A fitted model's guesses for known or invented materials (not first-principles results)

With ML-r2SCAN+rVV10 with HSE06 band edges, we obtain for AgInS$_{2}$(101) (I$\bar{4}$2d) on top of SrTiO$_{3}$(100) (Pm$\bar{3}$m) a valence offset (film less substrate) of 1.82 eV.
With an ML model of a dielectric-dependent hybrid+SOC, we obtain for Ba0.5Ca0.5Hf0.25Ti0.75O3/SrZr0.75Sn0.25O3 on BaTiO3(001) (remark: this method failed a lab check) a hole barrier from the first layer into the second of 0.66 eV.
Calculations on monoclinic GaNaSe$_{5}$Zn$_{3}$ in C2/m with ML-r2SCAN+rVV10 yield an electron effective mass of 0.199 electron masses.
Calculations on RbLaS2(10-14) with a PbSe(110) overlayer with ML-r2SCAN+rVV10 (remark: this method failed a lab check) yield a work of separation of 0.51 J/m².
With ML-r²SCAN, we obtain for H in Cu at 700 K a free energy of segregation to grain boundaries of -0.20 eV.
Calculations on NaCaI3 in Fddd with ML-r2SCAN and r2SCAN+rVV10 yield an electronic permittivity of 3.37.
Calculations on a-Y$_{0.69}$Ti$_{0.16}$Zr$_{0.09}$Zn$_{0.06}$O$_{1.595}$ with ML-r2SCAN+rVV10 (remark: a learned potential made the glass) yield a Young's modulus of 118 GPa.
With ML-r2SCAN with HSE06 band edges, we obtain for IrTe$_{2}$/AlN(10$\bar{1}$0) (remark: this method failed a lab check) an electron barrier of 3.08 eV.
Calculations on rhombohedral Ce$_{3}$LaRb$_{4}$S$_{8}$ in R$\bar{3}$m with ML-r2SCAN+rVV10 yield an electron effective mass of 2.28 electron masses.
With ML-r²SCAN, we obtain for a-Si$_{0.91}$Ti$_{0.04}$Y$_{0.05}$O$_{x}$N$_{y}$ (N/(N+O) = 0.31) (remark: a learned potential made the glass) an estimated gap with tail states of 2.40 eV.
Calculations on hexagonal C$_{2}$Cu$_{2}$Mo in P6$_{3}$/mmc with ML-r²SCAN yield a shear modulus of 107 GPa.
Calculations on Hg0.3125Zn0.6875S/AlAs0.375P0.625 on GaAs(001) with ML-HSE06+SOC (remark: this method failed a lab check) yield a hole barrier from the first layer into the second of -0.46 eV.
With ML-r2SCAN+rVV10, we obtain for amorphous Sr45Ge55 (remark: a learned potential made the glass) a Young's modulus of 39.5 GPa.
With ML-r2SCAN+rVV10 with HSE06 band edges, we obtain for CdAs$_{2}$O$_{6}$(10$\bar{1}$2) (P$\bar{3}$1m) with a ZrSiSe(001) (P4/nmm) overlayer (remark: this method failed a lab check) an electron barrier of 0.12 eV.
With ML-r2SCAN+rVV10 with HSE06 band edges, we obtain for Rh on Mg's site in BaMg2P2 in P-3m1 (remark: further charges may be stable) a transition level above valence band (+1/0) of 0.56 eV.
With ML-r2SCAN+rVV10, we obtain for the Hf$_{2}$Te(001) (C2/m)/Pd(100) (Fm$\bar{3}$m) interface (remark: this method failed a lab check) a work of separation of 3.05 J/m².